ML estimates for materials that may not exist (not first-principles results)

## Ba3ZnPtO6 (C2/c), at 300 K
ML-r2SCAN results
median phonon mean free path for heat conduction: 17.7 nm

## Sn3S3N2 (Pc), at 300 kelvin
ML-r2SCAN results
median phonon mean free path for heat conduction: 53 nm

## Li4Tb3Ag3Hg2Se12 (P-1), at 300 kelvin
ML-r²SCAN+rVV10 results
median phonon mean free path for heat conduction: 15.0 nm

## Rb2BO3 (Cmce), at 300 kelvin
ML-r²SCAN+U results
median phonon mean free path for heat conduction: 7.8 nm

## YMoO4 (Cmmm), at 300 kelvin
ML-r²SCAN+U results
median phonon mean free path for heat conduction: 17.9 nm

## MgCdS2 (Pna2_1), at 300 kelvin
ML-r2SCAN results
median phonon mean free path for heat conduction: 164 nm

## Y2Co(SeO4)2(TeO3)2 (P-1), at 300 K
ML-r²SCAN+U results
median phonon mean free path for heat conduction: 12.1 nm

## NaW3S7 (P1), at 300 kelvin
ML-r²SCAN+rVV10 results
median phonon mean free path for heat conduction: 34.7 nm

## Rb9Li2Ga4F23 (Cmcm), at 300 K
ML-r2SCAN results
median phonon mean free path for heat conduction: 8.9 nm

## BaYLiS3 (Cmcm), at 300 kelvin
ML-r²SCAN+rVV10 results
median phonon mean free path for heat conduction: 20.8 nm

## SrNd4Cu3O12 (Aem2), at 300 kelvin
ML-r2SCAN results
median phonon mean free path for heat conduction: 32.7 nm

## CaTe4O9 (P4/n), at 300 kelvin
ML-r2SCAN results
median phonon mean free path for heat conduction: 16.2 nm